ML-r2SCAN+rVV10 predicts that Mg4Mn5Sb2As2O11 (space group P-1) has a mean phonon frequency of 305 cm-1.
ML-DFT (r2SCAN) gives tetragonal Ni1 Pt9 Sc2 (space group I41/amd, #141) an elastic constant (C66) of 110 GPa.
ML-DFT (r2SCAN) predicts that ScZrMo4Ge4 (space group P4/mmm) (remark: probably metallic, and in good metals electrons carry most of the heat) has a minimum lattice thermal conductivity of 1.0 W/(m K).
ML-DFT (r2SCAN) predicts that monoclinic Ba2 Ca1 Mg1 O12 Ti4 (space group C2/c, #15) has a refractive index of 2.1.